Machine-learning estimates for materials that may not exist (not first-principles results)

Formula & Space group & Theory & Imaginary permittivity ε″ at 633 nm \\
\hline
CaMg$_7$ & P$\bar{6}$m2, No. 187 & ML-r2SCAN meta-GGA & 6.2 \\